README: all listed values are machine-learned estimates of what the stated method would give and should not be cited as calculations or measurements. Some random noise has been added.

The E_bind for neutral pair from neutral constituents (> 0 is attractive) that ML-predicted DFT-HSE06 assigns to interstitial Ru next to interstitial Zn in wurtzite ZnO (P63mc) is about 0.7 eV.
Q: What is the ML-predicted DFT-HSE06 E_b for neutral pair from neutral constituents (energy released on pairing) for a pair made of a Cl-on-C substitution and a Cl-on-C substitution (Cl(C)–Cl(C)) in 4H-SiC? A: about 0.2 eV.
Applied to substitutional carbon on the Si site at the interface of silicon (100) with an overlayer of osmium (remark: an idealized interface), ML-predicted DFT-r2SCAN gives the segregation energy as -0.66 eV.
Applied to the Pt_Si–Cd_Si pair in alpha-quartz SiO2 (P3221), ML-predicted DFT-HSE06 gives the binding energy (positive if they attract) (between neutral defects) as 2.4 eV.
With the ML-predicted DFT-HSE06 functional, the binding energy (positive if they attract) (between neutral defects) for Sb on O's site next to Ti on Ga's site in β-Ga2O3 (C2/m) works out to about 0.80 eV.
Method: ML-predicted DFT-HSE06; property: complex binding energy for neutral defects (energy released on pairing); structure: a S interstitial next to P at the Se position in zinc-blende ZnSe (F-43m); value: 1.1 eV.
